Estimates, from a fitted model

# ML-estimated effective mass of electrons [m_e]; ML-estimated band gap [eV]; ML-estimated Debye temperature [K]; ML-estimated volume per atom [Å³]
Tl3LiKSbSe4, 0.34 1.3 131 29.0
YCsTe2, 0.49 2.5 174 38.8
In0.01Pb0.99S, 0.09 0.45 187 26.1
AsCdK, 0.071 0.43 217 27.7
Ba3Tl6As4O14, 0.61 3.3 201 18.51
Zn2O, 0.27 1.7 291 14.00
tetragonal Eu4P2Se (I-42d), 0.35 1.0 227 28.7
Cd1.25Ba0.2In1.1Sn0.45O4, 0.22 2.9 363 13.20
Na2NiC2O6, 9 4.1 498 10.64
InLaCu2O5, 1.2 1.8 389 12.24
Ga6Zn2Be2Se13, 0.18 2.7 275 22.6
HgCsO, 0.52 1.8 122 28.3
Cu0.19Ag0.81I, 0.22 2.8 110 32.9
Ba0.1Cd1.35In1.1Ru0.45O4, 0.73 1.9 372 12.71
Si0.87Sn0.13, 0.32 0.9 485 21.5
ZnScInO4, 0.33 4.0 488 12.34
HgY2Se4, 0.15 1.3 186 27.6